Estimated by a model fitted to DFT

| compound | method | remark | interfacial work of separation [J/m²] |
|---|---|---|---|
| Pm-3m YbIn(100) with a Cmcm ZrSi2(021) overlayer | ML-predicted r2SCAN+rVV10 | - | 2.21 |
| Fd-3m Bi2Ir2O7(110) with a Pm-3m NiAl(110) overlayer | ML-predicted r2SCAN+rVV10 | - | 2.92 |
| I4/mcm Pt3Ge(101) on P42/mnm ZnF2(101) | ML-predicted r2SCAN+rVV10 | this method failed a lab check: work of separation | 0.75 |
| Fm-3m K2O(111) with a P4/mmm TiAl(110) overlayer | ML-predicted r2SCAN+rVV10 | this method failed a lab check: work of separation | 0.48 |
| I4/mcm Co2B(110) with a Pm-3m PdCu3(110) overlayer | ML-predicted r2SCAN+rVV10 | - | 4.06 |
| CoAl(110) bonded to CdF2(110) | ML-predicted r2SCAN+rVV10 | this method failed a lab check: a work of adhesion's change between two substrates | 1.31 |
| P-6m2 NbN(10-10) with a Fm-3m Cu(110) overlayer | ML-predicted r2SCAN+rVV10 | - | 2.16 |
| P-1 CaGe2O5(010) with a Pmmn Cu3Al(100) overlayer | ML-predicted r2SCAN+rVV10 | this method failed a lab check: work of separation | 0.95 |
| Pnnm FeSe2(001) with a P6_3mc MoN(11-20) overlayer | ML-predicted r2SCAN+rVV10 | this method failed a lab check: work of separation | 2.88 |
| Ni(001) bonded to Ti-terminated Ti2SC(0001) | ML-predicted r2SCAN+rVV10 | this method has passed no lab check, and failed one on pairs that react | 5.14 |
| Cc Ga2Se3(010) with a Pnma CaTiO3(100) overlayer | ML-predicted r2SCAN+rVV10 | - | 1.04 |
| P6_3/mmc Mg(10-11) with a P4/mmm FePt(101) overlayer | ML-predicted r2SCAN+rVV10 | - | 2.83 |
| P-4m2 Si3Ge(110) [diamond structure (100)] on Cmc21 SrBi2Ta2O9(100) | ML-predicted r2SCAN+rVV10 | - | 3.06 |
| P-4m2 AlInAs2(100) [zincblende (110)] with a F-43m BeS(110) overlayer | ML-predicted r2SCAN+rVV10 | - | 0.23 |
| I4/mcm SrS2(112) on R3m MoS2(0001) | ML-predicted r2SCAN+rVV10 | - | 0.42 |
| Fm-3m NbC(100) on R32 Ni3Se2(10-11) | ML-predicted r2SCAN+rVV10 | - | 1.18 |